Within ML-r²SCAN+rVV10 with HSE06 band edges, P63/mmc PdTe(10-10) on Pnma MoO3(100) (remark: this method failed a lab check) is found to have an electron barrier height of 0.3 eV.

an YB12(100)/La2TiO5(001) Schottky contact was studied in ML-r²SCAN+rVV10 with HSE06 band edges (remark: this method failed a lab check), where its electron barrier height equals 1.2 eV.

Fm-3m ScS(100) on P63/mmc InSe(0001) was studied in ML-r²SCAN+rVV10 with HSE06 band edges (remark: this method failed a lab check), where its electron barrier height equals -0.2 eV.

a TaIr3(110)/NbRuSb(110) Schottky contact was studied in ML-r²SCAN+rVV10 with HSE06 band edges (remark: this method failed a lab check), where its electron barrier height equals 0.5 eV.

Within ML-r²SCAN+rVV10 with HSE06 band edges, a TiN(100)/PdS(100) Schottky contact (remark: this method failed a lab check) is found to have an electron barrier height of 0.0 eV.

a Bi(0001)/AlN(0001)A Schottky contact, fit 2 was studied in ML-r²SCAN+rVV10 with HSE06 band edges (remark: this method failed a lab check), where its electron barrier height equals 2.5 eV.

Within ML-r²SCAN+rVV10 with HSE06 band edges, a FePt(101)/GdVO4(100) Schottky contact (remark: this method failed a lab check; 4f levels left out) is found to have an electron barrier height of 0.6 eV.

I41md NbAs(001) on F-43m CdS(100) was studied in ML-r²SCAN+rVV10 with HSE06 band edges (remark: this method failed a lab check), where its electron barrier height equals 0.5 eV.

a BiTi8O7(010)/InN(10-10) Schottky contact was studied in ML-r²SCAN+rVV10 with HSE06 band edges (remark: this method failed a lab check), where its electron barrier height equals -0.9 eV.

Fm-3m TiN(100) on I-4 Cu2ZnSnSe4(001), fit 4 was studied in ML-r²SCAN+rVV10 with HSE06 band edges (remark: this method failed a lab check), where its electron barrier height equals 0.0 eV.

Within ML-r²SCAN+rVV10 with HSE06 band edges, a Rh(111)/FeP2(101) Schottky contact (remark: this method failed a lab check) is found to have an electron barrier height of 0.8 eV.

an Ag(111)/Ca2Si(001) Schottky contact, fit 4 was studied in ML-r²SCAN+rVV10 with HSE06 band edges (remark: this method failed a lab check), where its electron barrier height equals 0.5 eV.

Within ML-r²SCAN+rVV10 with HSE06 band edges, Pm-3m CoAl(100) on Fm-3m CaO(100) (remark: this method failed a lab check) is found to have an electron barrier height of 1.7 eV.

Within ML-r²SCAN+rVV10 with HSE06 band edges, Fm-3m Ag(111) on P63/mmc WSe2(0001) (remark: this method failed a lab check) is found to have an electron barrier height of 0.4 eV.

Pm-3m HfRu(111) on C2/c Ta2O5(100) was studied in ML-r²SCAN+rVV10 with HSE06 band edges (remark: this method failed a lab check), where its electron barrier height equals 0.5 eV.

a Ti5Te4(110)/GaAs(110) Schottky contact was studied in ML-r²SCAN+rVV10 with HSE06 band edges (remark: this method failed a lab check), where its electron barrier height equals 0.7 eV.

Within ML-r²SCAN+rVV10 with HSE06 band edges, a PdCu3(110)/cubic C(100) Schottky contact (remark: this method failed a lab check) is found to have an electron barrier height of 4.3 eV.

P4/mmm MnPt(110) on P212121 As2O5(100) was studied in ML-r²SCAN+rVV10 with HSE06 band edges (remark: this method failed a lab check), where its electron barrier height equals 0.2 eV.

Within ML-r²SCAN+rVV10 with HSE06 band edges, a V8N(100)/RbH(100) Schottky contact (remark: this method failed a lab check) is found to have an electron barrier height of 0.3 eV.

Within ML-r²SCAN+rVV10 with HSE06 band edges, Pm-3m NiAl(110) on Fm-3m NaCl(100) (remark: this method failed a lab check) is found to have an electron barrier height of 3.3 eV.

Within ML-r²SCAN+rVV10 with HSE06 band edges, a Hf(10-10)/CaSc2O4(001) Schottky contact (remark: this method failed a lab check) is found to have an electron barrier height of 0.8 eV.

a NdMg2(111)/Rb2HgO2(001) Schottky contact was studied in ML-r²SCAN+rVV10 with HSE06 band edges (remark: this method failed a lab check; 4f levels left out), where its electron barrier height equals 0.9 eV.

a hexagonal NbN(10-10)/AlSb(111)A Schottky contact, fit 3 was studied in ML-r²SCAN+rVV10 with HSE06 band edges (remark: this method failed a lab check), where its electron barrier height equals 1.1 eV.

Pm-3m NdHg(100) on I4/mmm Cs2HgO2(001) was studied in ML-r²SCAN+rVV10 with HSE06 band edges (remark: this method failed a lab check; 4f levels left out), where its electron barrier height equals 0.9 eV.

Within ML-r²SCAN+rVV10 with HSE06 band edges, a PtTe(0001)/trigonal GeO2(10-11) Schottky contact (remark: this method failed a lab check) is found to have an electron barrier height of 1.5 eV.

a NbRh3(110)/Ga2AsP(100) [zincblende (110)] Schottky contact was studied in ML-r²SCAN+rVV10 with HSE06 band edges (remark: this method failed a lab check), where its electron barrier height equals 1.1 eV.

Cmcm LaRh(001) on P21/c La2SiO5(10-1) was studied in ML-r²SCAN+rVV10 with HSE06 band edges (remark: this method failed a lab check), where its electron barrier height equals 2.0 eV.

Im-3m W(111) on F-43m GaP(110) was studied in ML-r²SCAN+rVV10 with HSE06 band edges (remark: this method failed a lab check), where its electron barrier height equals 1.1 eV.

an IrO2(110)/Ag2GeS3(110) Schottky contact was studied in ML-r²SCAN+rVV10 with HSE06 band edges (remark: this method failed a lab check), where its electron barrier height equals 0.8 eV.

a Ti3InN(100)/MgSnAs2(110) [I-42d] Schottky contact was studied in ML-r²SCAN+rVV10 with HSE06 band edges (remark: this method failed a lab check), where its electron barrier height equals 0.3 eV.

Within ML-r²SCAN+rVV10 with HSE06 band edges, a hexagonal C(0001)/BaS3(001) Schottky contact (remark: this method failed a lab check) is found to have an electron barrier height of 0.5 eV.

Within ML-r²SCAN+rVV10 with HSE06 band edges, a Pd(100)/LiH(100) Schottky contact (remark: this method failed a lab check) is found to have an electron barrier height of 1.0 eV.